- tetragonal K4Cr3Br10 (No. 139): ML-r2SCAN+U+rVV10 plasma frequency ωp 1.72 eV
- (31-1)-oriented monoclinic Ir4Tl3 surface (No. 15): ML-RPBE electron work function 3.94 eV
- triclinic SrMoSO6 (No. 2): ML-PBEsol+U high-frequency dielectric constant ε∞ 3.53
- P2Ta2O7Br2 (C2/m): ML-HSE06 predicted bandgap energy 2.93 eV
- orthorhombic NdPdSc (No. 62): ML-r2SCAN (remark: 4f levels left out) predicted bandgap energy 0.00 eV
- α-chromium, isolated Ag solute atom: ML-r2SCAN solution energy relative to the elemental solute 1.91 eV
- Ru(0001) on LiYF4(112) (scheelite structure): ML-r2SCAN+rVV10 with HSE06 band edges Schottky barrier Φn 4.23 eV
- glassy 77.3SiO2-12.3B2O3-10.4K2O (mol%): ML-r2SCAN with HSE06's shift (remark: a learned potential made the glass; this method failed a lab check) predicted Tauc gap 7.00 eV
- (11-21)-oriented hexagonal SrAu5 surface (No. 191): ML-r2SCAN+rVV10 electron work function 4.19 eV
- Ca2Cu3O4Cl2 (I4/mmm), (103) surface, from the bulk band edges: ML-HSE06 IP 5.60 eV
- P63/mmc Mo2GaC(0001) on C2/m NiPS3(001): ML-r2SCAN+rVV10 (remark: this method failed a lab check) work of interfacial separation 2.43 J/m^2
- Cs3Pt (Pnma): ML-r2SCAN (remark: without LO-TO splitting) top zone-centre optical mode 122 cm-1
- tetragonal Ca3SiO5 (tricalcium silicate) (No. 87): ML-r2SCAN+U hole effective mass mp* 3.2 m₀
- Sc5In3Cu3Ni2Ir (P-62m): ML-r2SCAN shear modulus G 37.7 GPa
- rhombohedral Hf2TiB4N (No. 166): ML-r2SCAN electron-phonon resistivity at 300 K 11.6 uOhm cm
- glassy 32.5Ga2O3-50.3SnO2-17.2SiO2 (mol%): ML-r2SCAN (remark: a learned potential made the glass) DC dielectric constant 11.7
- LaRh2 on Ga2AsP(001): ML-r2SCAN with HSE06 band edges (remark: this method failed a lab check) Schottky barrier Φn 0.88 eV
- amorphous Sb24Se48Ta28: ML-r2SCAN+rVV10 (remark: a learned potential made the glass) energy of formation ΔEf -0.50 eV atom⁻¹
- hexagonal Cs5CaNi4F15 (No. 194): ML-r2SCAN+U formation energy from the elements -2.89 eV atom⁻¹
- monoclinic Pr2ZnNiO6 (No. 14): ML-r2SCAN and HSE06 total (electronic + ionic) dielectric constant 20.1
- Sb4TeH12PtC4S12 (P-1): ML-GW (G0W0@HSE06) predicted bandgap energy 2.80 eV
- Os(0001)/SrO-ended SrTiO3(001) interface: ML-r2SCAN+rVV10 (remark: this method failed a lab check) work of separation (WoS) 0.82 J/m^2
- trigonal ScSi8 (No. 164): ML-HSE06 predicted bandgap energy 0.00 eV
- monoclinic Cu2GeSeS2 (No. 9): ML-HSE06 formation energy from the elements -0.40 eV atom⁻¹